Properties predicted by machine learning for real and hypothetical materials.

We ran ML-r²SCAN on Y5NS5 (space group C2/m) and found that its bulk modulus is 87 GPa. When Cs₆Ti₂O₆S (space group Pmmn) is calculated with ML-r²SCAN+rVV10, the modulus of elasticity in shear is 11.9 GPa.